Surrogate-model predictions for materials that may not exist (not simulated directly)

According to ML-r2SCAN+rVV10, amorphous Sb27In35Te38 (remark: a learned potential made the glass) has a Young's modulus of 31 GPa.
At the ML-r2SCAN+rVV10 level, amorphous Si40B27Ca25Y8 oxynitride with 23% N (remark: a learned potential made the glass) shows a Young's modulus of 81 GPa.
At the ML-r2SCAN+rVV10 level, amorphous As0.06Te0.1Se0.84 (remark: a learned potential made the glass) shows a Young's modulus of 13 GPa.
According to ML-r2SCAN, amorphous Ni0.65Hf0.2Ti0.15 (remark: a learned potential made the glass; the modulus is about 15% above a fully relaxed glass's) has a Young's modulus of 116 GPa.
According to ML-r2SCAN+rVV10, amorphous Ca0.54Hf0.25La0.21O1.35 (remark: a learned potential made the glass) has a Young's modulus of 85 GPa.
According to ML-r2SCAN+rVV10, amorphous Si76N12Al12 at 2.412 g/cm³ (remark: a learned potential made the glass) has a Young's modulus of 128 GPa.
According to ML-r2SCAN+rVV10, amorphous silicon zirconium oxynitride (Zr/(Si+Zr) = 0.14, N/(N+O) = 0.17) (remark: a learned potential made the glass) has a Young's modulus of 91 GPa.
According to ML-r2SCAN+rVV10, amorphous silicon titanium boron oxynitride (Ti/(Si+Ti+B) = 0.26, B/(Si+Ti+B) = 0.14, N/(N+O) = 0.47) (remark: a learned potential made the glass) has a Young's modulus of 130 GPa.
According to ML-r2SCAN, amorphous Ta0.69Al0.18Ni0.13 (remark: a learned potential made the glass; the modulus is about 15% above a fully relaxed glass's) has a Young's modulus of 151 GPa.
At the ML-r2SCAN+rVV10 level, amorphous Al0.38Ca0.33Hf0.25Nb0.04O1.5 (remark: a learned potential made the glass) shows a Young's modulus of 107 GPa.
According to ML-r2SCAN+rVV10, amorphous Mo0.57N0.16H0.27 (2.355 g/cm3) (remark: a learned potential made the glass) has a Young's modulus of 228 GPa.
According to ML-r2SCAN+rVV10, amorphous Ta0.27Al0.27Hf0.26La0.2O1.9 (remark: a learned potential made the glass) has a Young's modulus of 112 GPa.
At the ML-r2SCAN+rVV10 level, amorphous Mg0.37Sn0.28Zn0.26Hf0.09O1.37 (remark: a learned potential made the glass) shows a Young's modulus of 125 GPa.
According to ML-r2SCAN+rVV10, amorphous bismuth tin oxynitride (Sn/(Bi+Sn) = 0.34, N/(N+O) = 0.39) (remark: a learned potential made the glass) has a Young's modulus of 63 GPa.
According to ML-r2SCAN+rVV10, amorphous Cu75B19Ga6 oxide (remark: a learned potential made the glass) has a Young's modulus of 69 GPa.
According to ML-r2SCAN+rVV10, amorphous Bi47Nb44Ni9 oxide (remark: a learned potential made the glass) has a Young's modulus of 60 GPa.
According to ML-r2SCAN+rVV10, amorphous Sn0.06Ge0.24Te0.7 (remark: a learned potential made the glass) has a Young's modulus of 22 GPa.
At the ML-r2SCAN+rVV10 level, amorphous aluminum silicon zirconium boron oxynitride (Si/(Al+Si+Zr+B) = 0.34, Zr/(Al+Si+Zr+B) = 0.15, B/(Al+Si+Zr+B) = 0.14, N/(N+O) = 0.39) (remark: a learned potential made the glass) shows a Young's modulus of 143 GPa.
According to ML-r2SCAN+rVV10, amorphous Se79Cl21 at 2.229 g/cm³ (remark: a learned potential made the glass) has a Young's modulus of 17 GPa.
At the ML-r2SCAN level, amorphous Fe28Co42B16W14 (remark: a learned potential made the glass; the modulus is about 15% above a fully relaxed glass's) shows a Young's modulus of 184 GPa.
At the ML-r2SCAN+rVV10 level, amorphous Ge79B21 oxynitride with 5% N (remark: a learned potential made the glass) shows a Young's modulus of 44 GPa.
At the ML-r2SCAN level, amorphous Hf0.77Ni0.16Ti0.07 (remark: a learned potential made the glass; the modulus is about 15% above a fully relaxed glass's) shows a Young's modulus of 88 GPa.
At the ML-r2SCAN+rVV10 level, amorphous Si0.97Ba0.03O1.97 (remark: a learned potential made the glass) shows a Young's modulus of 66 GPa.
According to ML-r2SCAN+rVV10, amorphous W0.58In0.42Ox (remark: a learned potential made the glass) has a Young's modulus of 53 GPa.